These notes report only estimates from a machine-learned model of what the named methods would give, not calculations or measurements. Some random noise has been added.

For the Ta interstitial at the interface of HfSi2 on SiGe(001) (remark: an idealized interface), we find the ML-r2SCAN bulk-to-interface segregation energy to be -2.1 eV.
The ML-r2SCAN number for the dopant segregation energy (best interface site relative to the semiconductor interior, negative if the interface is preferred) of one Cl atom in an interstitial position at the interface of Yb3Ge5 on Si(111) (remark: an idealized interface) is about -4.09 eV.
Method: ML-r2SCAN; property: bulk-to-interface transfer energy (dopant energy at the best interface site minus that in the semiconductor); structure: an interstitial N atom at the Ge(111) face beneath a layer of Ru2Si (Co2Si type) (remark: an idealized interface); value: about -1.9 eV.
Our ML-r2SCAN estimate of the minimum segregation energy (interface minus semiconductor interior, at the most favourable site) for a single Cr interstitial at the plane of contact between ScGe and Si(001) (remark: an idealized interface) is -2.3 eV.
With ML-r2SCAN, the interface segregation energy (lowest-energy interface site minus semiconductor bulk site) for the Sc_i defect placed at the Mo-on-SiGe(110) interface (remark: an idealized interface) is -2.9 eV.
Note that the ML-r2SCAN bulk-to-interface segregation energy for an interface between Nb3In and Si(111) containing a single Ti interstitial (remark: an idealized interface) is -2.4 eV.
For Zn at an interstitial site at the interface that SiGe(001) forms with MnSi (FeSi type) (remark: an idealized interface), we find the ML-r2SCAN interface segregation energy to be about -1.82 eV.
The interfacial segregation energy (energy at the preferred interface site, taking the semiconductor interior as zero) obtained with ML-r2SCAN for Ge occupying one Si site located at the Si(001)/TiPt3 boundary (remark: an idealized interface) is -0.2 eV.
Within the ML-r2SCAN approximation, the interfacial segregation energy for Ni at an interstitial site sitting between the Sr (fcc) film and the Si(001) surface (remark: an idealized interface) takes the value about -0.91 eV.
For reference, the ML-r2SCAN bulk-to-interface segregation energy for the Au_i defect sitting between the NiSi2 film and the SiGe(001) surface (remark: an idealized interface) is -2.7 eV.
The best-site segregation energy for As occupying one Si site at the interface of Si(001) with an overlayer of a-SiO1.22N0.52 (remark: an idealized interface; a learned potential made the glass), according to ML-r2SCAN, is -0.24 eV.
Density functional theory with ML-r2SCAN puts the interfacial dopant segregation energy for C at a site normally held by Si at an interface site in the CuAl2 (relaxed from COD 9012196)/Si(001) stack (remark: an idealized interface) at about -0.6 eV.
As for substitutional In at the interface of Si(001) with an overlayer of a-Ga0.9Al0.1O1.5 (remark: an idealized interface; a learned potential made the glass), the minimum segregation energy (interface minus semiconductor interior, at the most favourable site) with ML-r2SCAN comes out at about -0.1 eV.
[ML-r2SCAN] The interface segregation energy for the Sb-on-Si substitution placed at the TiNi2Ga-on-Si(111) interface (remark: an idealized interface) is about -0.1 eV.
